Formula  Symmetry  Case  Functional  Remark  Result
CdAl2GeN4  Pmn21  temperature: 300  ML-DFT-r2SCAN  -  κ_L (avg., isotopically pure, 300 K, r2SCAN-BTE) 48 W/m-K
fcc Au (111)/orthorhombic AgCuS (001) contact  -  -  ML-r2SCAN+rVV10 with HSE06 band edges  this method failed a lab check  Φ_Bn 0.89 eV
L-Mg2NF (101) covered by orthorhombic YBO3 (100)  -  -  ML-r2SCAN+rVV10 with HSE06 band edges  -  band offset VBM(film) − VBM(substrate) -2.47 eV
hexagonal Hf2Ta3Fe  P6_3/mmc  -  ML-DFT-r2SCAN  -  bulk modulus K 165 GPa
monoclinic MoPd4Pt  P2/m  (001)-oriented surface  ML-DFT-r2SCAN  -  specific surface energy 1.56 J/m²
In0.75Al0.25P0.9375Sb0.0625/InP on InAs0.5P0.5(001)  -  -  ML-HSE06 + SOC  this method failed a lab check  band offset VBM(first layer) − VBM(second layer) 0.11 eV
triclinic Si4GeTe7Se2  P1  T = 300 K  ML-r2SCAN+rVV10  -  monoisotopic lattice thermal conductivity 0.75 W/m-K
cubic Sc6Pt7Bi16  Fm-3m  -  ML-DFT-r2SCAN  -  average linear thermal expansion coefficient at 300 K 14.2 10⁻⁶/K
amorphous Sn76Pd15Na9 oxide  -  -  ML-r2SCAN+rVV10  a learned potential made the glass  energy of formation ΔE_f -1.69 eV/atom
BaMgNBr  R-3m  -  ML-r2SCAN+rVV10  -  bulk modulus K 50.4 GPa
CaPtZn4  C2221  -  ML-DFT-r2SCAN  -  shear modulus μ 33.0 GPa
cubic CaS (100) covered by rock-salt CdO (100)  -  -  ML-r2SCAN+rVV10 with HSE06 band edges  -  band offset VBM(film) − VBM(substrate) -0.44 eV
monoclinic CsYCu2OI4  P2/m  -  ML-DFT-HSE06  -  predicted band-gap energy 3.15 eV
rhombohedral BaGa2Br6  R3  -  ML-r2SCAN+rVV10  without LO-TO splitting  ω_max(Γ) 275 1/cm
orthorhombic cobalt dioxide (CoO2)  Pca2_1  (010)-oriented surface, from the bulk band edges  ML-r2SCAN+U  -  ionisation energy 7.79 eV
Pnma NiSi(111) on F-43m AlSb(110)  -  -  ML-r2SCAN+rVV10  this method failed a lab check  work of separation 1.76 J/m²
MgZn2Se3  Cc  Si on Mg's site  ML-r2SCAN with HSE06 band edges  further charges may be stable  (1+/0) level relative to the valence band maximum 1.86 eV
PbSnO3/LaScO3 heterojunction grown on K0.5Ag0.5Ta0.75Sb0.25O3(001)  -  -  an ML model of a dielectric-dependent hybrid + SOC  this method failed a lab check  band offset VBM(first layer) − VBM(second layer) 0.47 eV
GaAl4Sb5  Imm2  Sb on Al's site  ML-r2SCAN+rVV10 with HSE06 band edges  further charges may be stable  (0/1−) level relative to the valence band maximum 1.51 eV
amorphous Hf0.9Dy0.1O1.95 on monolayer MoS2  -  -  ML-r2SCAN with hybrid band edges  a learned potential made the glass; this method failed a lab check; 4f levels left out  electron tunneling barrier 2.49 eV
hexagonal magnesium (Mg)  P6_3/mmc  Cr in dilute solid solution  ML-DFT-r2SCAN  -  solution energy referenced to the solute's elemental chemical potential 0.79 eV
monoclinic Zn16Bi31ScO64  Cm  -  ML-r2SCAN+rVV10  -  predicted band-gap energy 2.16 eV
monoclinic Sc2Zn4Cu3Pd3  P2_1/m  -  ML-DFT-r2SCAN  -  plasma energy 4.22 eV
monoclinic barium germanate (BaGeO3)  C2/c  O vacancy  ML-DD-RSH-CAM  further charges may be stable  (1+/0) level relative to the valence band maximum 3.70 eV
CdS0.375Se0.5625Te0.0625/In0.5Ga0.5As heterojunction grown on GaSb(001)  -  -  ML-HSE06 + SOC  this method failed a lab check  band offset CBM(second layer) − CBM(first layer) -0.23 eV
monoclinic WCoNi3  Cm  (001)-oriented surface  ML-DFT-r2SCAN  -  specific surface energy 2.63 J/m²
antiperovskite Co3CuN  -  -  ML-DFT-PBEsol  -  electron-phonon resistivity at 300 K 37.7 μΩ cm
sulvanite-type Cu3VSe4 (110) covered by tetragonal CdZnTe2 (100) [zincblende (110)]  -  -  ML-r2SCAN+rVV10 with HSE06 band edges  -  band offset VBM(film) − VBM(substrate) -0.03 eV
Mg2ZnBN3  P63/mmc  -  ML-DFT-r2SCAN  -  electron effective mass 0.30 m0
rhombohedral Al3CoO6  R32  -  ML-r2SCAN+U  -  predicted band-gap energy 3.17 eV
monoclinic Rb3Li21Ag6As10  Cc  -  ML-r2SCAN+rVV10  -  effective hole mass 0.56 m0
orthorhombic Nb2B2C7N  Cmcm  -  ML-DFT-r2SCAN  -  plasma energy 3.74 eV